Fr3Rb3CuRu3F19 (space group P1) was studied in ML-r2SCAN shifted to the HSE06 gap, where its E_onset (direct absorption, α = 10/μm) equals 4.2 eV. CsCeMoO₄ (space group No. 74) was studied in ML-r2SCAN+U shifted to the HSE06 gap, where its E_onset (direct absorption, α = 10/μm) equals 2.1 eV. MnCrV₄O₁₂ (space group No. 1) was studied in ML-r2SCAN+U shifted to the HSE06 gap, where its E_onset (direct absorption, α = 10/μm) equals 2.0 eV. Within ML-r2SCAN shifted to the HSE06 gap, Na₃LiLa₄Te₂O₆ (space group No. 14) is found to have an E_onset (direct absorption, α = 10/μm) of 3.8 eV. Ag₂MnF₈ (space group No. 164) was studied in ML-r2SCAN+U shifted to the HSE06 gap, where its E_onset (direct absorption, α = 10/μm) equals 2.5 eV. RbNa₂Bi (space group No. 225) was studied in ML-r2SCAN+rVV10 shifted to the HSE06 gap, where its E_onset (direct absorption, α = 10/μm) equals 1.9 eV. La₂CoScO₆ (space group No. 225) was studied in ML-r2SCAN+U shifted to the HSE06 gap, where its E_onset (direct absorption, α = 10/μm) equals 4.9 eV. Sc3GaO6 (space group Cmc21) was studied in ML-r2SCAN shifted to the HSE06 gap, where its E_onset (direct absorption, α = 10/μm) equals 6.1 eV. CsNa2Sb (space group Pmmn) was studied in ML-r2SCAN+rVV10 shifted to the HSE06 gap, where its E_onset (direct absorption, α = 10/μm) equals 2.2 eV. CsRb2GaO3 (space group C2/m) was studied in ML-r2SCAN shifted to the HSE06 gap, where its E_onset (direct absorption, α = 10/μm) equals 5.2 eV. Rb2BrClF8 (space group Immm) was studied in ML-r2SCAN shifted to the HSE06 gap, where its E_onset (direct absorption, α = 10/μm) equals 6.0 eV. MgScF5 (space group P21/c) was studied in ML-r2SCAN shifted to the HSE06 gap, where its E_onset (direct absorption, α = 10/μm) equals 9.4 eV. RbK₅F₆ (space group No. 12) was studied in ML-r2SCAN shifted to the HSE06 gap, where its E_onset (direct absorption, α = 10/μm) equals 9.0 eV. Within ML-r2SCAN shifted to the HSE06 gap + spin-orbit coupling, Ba₂BScO₅ (space group No. 36) is found to have an E_onset (direct absorption, α = 10/μm) of 6.0 eV. Within ML-r2SCAN shifted to the HSE06 gap, RbBeZr₂F₁₁ (space group No. 12) is found to have an E_onset (direct absorption, α = 10/μm) of 8.9 eV. Within ML-r2SCAN shifted to the HSE06 gap, BaCa₂F₆ (space group No. 139) is found to have an E_onset (direct absorption, α = 10/μm) of 9.8 eV.